crystal & symmetry & system & method & remark & ionization energy [eV] \\
\hline
LiMg2Al2PTe4 & C2 & (310) surface & ML-r2SCAN+rVV10 & - & 5.6 \\
Li$_{2}$Lu$_{2}$Zn$_{4}$Mo$_{2}$H$_{2}$O$_{15}$ & Pnma & (110)-oriented surface & ML-r2SCAN+rVV10 & - & 6.2 \\
C$_{4}$H$_{9}$CdCl$_{3}$N$_{2}$O & P2$_{1}$/c & (10$\bar{1}$)-oriented surface & ML-r2SCAN+rVV10 & - & 7.0 \\
magnesium difluoride & Pa$\bar{3}$ & (111)-oriented surface & ML-r2SCAN+rVV10 & - & 9.4 \\
Al$_{2}$WN$_{4}$ & Fddd & (111)-oriented surface & ML-DFT (r2SCAN) & - & 5.3 \\
Fr2KYH5F & I4mm & (110) surface & ML-DFT (r2SCAN) & - & 4.0 \\
U$_{2}$Tl$_{4}$Si$_{9}$Sn$_{2}$Se$_{10}$ & P2/m & (100)-oriented surface & ML-r2SCAN+rVV10 & - & 4.0 \\
scandium(III) nitride & P6$_{3}$mc & (11$\bar{2}$0)-oriented surface & ML-r2SCAN+rVV10 & - & 4.0 \\
dibarium pyrophosphate & Cmc2$_{1}$ & (010)-oriented surface & ML-DFT (r2SCAN) & - & 6.7 \\
K$_{2}$SnI$_{6}$ & C2 & (001)-oriented surface & ML-DFT (r2SCAN) & - & 6.4 \\
divanadium pentoxide & Pnma & (001)-oriented surface & ML-r2SCAN+D4 & - & 9.0 \\
CaBiVO$_{5}$ & Pbca & (001)-oriented surface & ML-DFT (r2SCAN) & - & 6.9 \\
KTmSiO$_{4}$ & P31c & (10$\bar{1}$0)-oriented surface & ML-DFT (r2SCAN) & 4f levels left out & 4.6 \\
K2Te & I-42d & (100) surface & ML-r2SCAN+rVV10 & - & 3.5 \\
CsSi4B10C & P-1 & (01-1) surface & ML-r2SCAN+rVV10 & - & 3.3 \\
manganese selenophosphate & C2/m & (001)-oriented surface & ML-r2SCAN+rVV10 & - & 5.8 \\
ZrTa$_{7}$V$_{7}$WO$_{40}$ & P1 & (011)-oriented surface & ML-DFT (r2SCAN) & - & 8.0 \\
GaOsO$_{4}$ & C2/m & (31$\bar{2}$)-oriented surface & ML-DFT (r2SCAN) & - & 6.2 \\
V$_{2}$SiO$_{5}$ & Fddd & (010)-oriented surface & ML-DFT (r2SCAN) & - & 5.2 \\
chalcopyrite zinc silicon nitride & - & (110)-oriented surface & ML-DFT (r2SCAN) & - & 6.1 \\
KLiSnF$_{6}$ & P$\bar{3}$1c & (0001)-oriented surface & ML-r2SCAN+rVV10 & - & 8.0 \\
Ni$_{37}$Ir$_{2}$O$_{40}$ & P$\bar{1}$ & (01$\bar{2}$)-oriented surface & ML-r2SCAN+U & - & 4.2 \\
C$_{6}$H$_{3}$ClN$_{2}$O$_{4}$ & P2$_{1}$2$_{1}$2$_{1}$ & (101)-oriented surface & ML-DFT (r2SCAN) & - & 6.6 \\
TlAcSe$_{2}$ & R$\bar{3}$m & (10$\bar{1}$1)-oriented surface & ML-DFT (r2SCAN) & - & 4.8 \\
Rb$_{2}$B$_{4}$O$_{5}$(OH)$_{4}$·H$_{2}$O & P$\bar{1}$ & (011)-oriented surface & ML-DFT (r2SCAN) & - & 6.0 \\
CaGeP$_{2}$ & I$\bar{4}$2d & (312)-oriented surface & ML-r2SCAN+rVV10 & - & 4.4 \\
manganous thiocyanate & C2/m & (001)-oriented surface & ML-r2SCAN+rVV10 & - & 5.9 \\
Ga4SnSe7 & Pc & (21-2) surface & ML-r2SCAN+rVV10 & - & 5.7 \\
TlIn5S6 & P21/m & (10-1) surface & ML-DFT (r2SCAN) & - & 5.4 \\
K$_{3}$GaO$_{3}$ & P2$_{1}$/c & (100)-oriented surface & ML-DFT (r2SCAN) & - & 3.1 \\
AgCrZrSe$_{4}$ & Imma & (103)-oriented surface & ML-DFT (r2SCAN) & - & 5.4 \\
YLuO$_{3}$ & P6$_{3}$cm & (11$\bar{2}$0)-oriented surface & ML-DFT (r2SCAN) & - & 5.5 \\